formula; space group; case; theory; remark; result
Ca4CuPtIr2O16(010) surface; No. 35; -; ML-r2SCAN; -; surface energy 0.68 J/m²
two-layer InSnTe slab; -; -; ML-r2SCAN+rVV10; this method failed a lab check; ideal work of separation 0.245 J/m²
NaSrBrCl4; No. 62; -; ML-HSEsol; -; ε(0) 8.9
AlSb; F-43m; (110) surface; ML-r2SCAN+rVV10; -; ionisation energy 5.10 eV
GaSb0.5625As0.4375/Al0.25In0.75P interface, coherently strained to (001)-oriented In0.75Al0.25As; -; -; ML-HSE06 + SOC; this method failed a lab check; electron barrier from the first layer into the second layer 0.20 eV
Li2Mg3MnSnGe3Se10; No. 99; -; ML-r2SCAN; without LO-TO splitting; ω_max(Γ) 299 1/cm
CoIn2/ZnO(0001) stack; -; -; ML-r2SCAN; -; γ_int 0.77 J/m²
LaIn0.5Al0.5O3/SrHf0.25Zr0.75O3 interface, coherently strained to (001)-oriented SrHf0.5Ti0.5O3; -; -; an ML model of a dielectric-dependent hybrid + SOC; this method failed a lab check; electron barrier from the first layer into the second layer -0.69 eV